Estimates for ideal, clean interfaces

* CuMnAs(001) on top of SmSI(0001): ML-r²SCAN+rVV10 (remark: this method failed a lab check: work of separation) ideal work of separation 0.55 J m⁻²
* Ta2GaC(0001) on top of Zn2V2O7(110): ML-r²SCAN+rVV10 (remark: this method failed a lab check: work of separation) ideal work of separation 3.03 J m⁻²
* Pd(001)/NaCl(110): ML-r²SCAN+rVV10 (remark: this method failed a lab check: a work of adhesion's change between two substrates) ideal work of separation 0.74 J m⁻²
* P6/mmm MgB2(10-11) on I4/mmm Sr4P2O(001): ML-r²SCAN+rVV10 (remark: this method failed a lab check: work of separation) ideal work of separation 0.89 J m⁻²